Predictions of a model fitted to DFT

[ML-DFT-r2SCAN] GdAlZnSnHg₂ (space group P6₃mc, #186): resistivity at 300 K = 43.7 μΩ cm
[ML-DFT-r2SCAN] TiVB₂ (space group Amm2, #38): resistivity at 300 K = 14.1 μΩ cm
[ML-DFT-r2SCAN] CeIn7Ag7Pt8 (space group Fd-3m): resistivity at 300 K = 25.4 μΩ cm
[ML-DFT-r2SCAN] Y₇Mg₂₂ (space group R3m, #160): resistivity at 300 K = 58 μΩ cm
[ML-DFT-r2SCAN] BaMgInSn₂ (space group I-4m2, #119): resistivity at 300 K = 44.3 μΩ cm
[ML-DFT-r2SCAN] SrPd2Sn2 (space group I4/mmm): resistivity at 300 K = 24.8 μΩ cm
[ML-DFT-r2SCAN] Ca₃La₃Mn₄Pd₁₃ (space group Cm, #8): resistivity at 300 K = 41.1 μΩ cm
[ML-DFT-r2SCAN] Sc₅Co₄Rh (space group P4/mmm, #123): resistivity at 300 K = 8.4 μΩ cm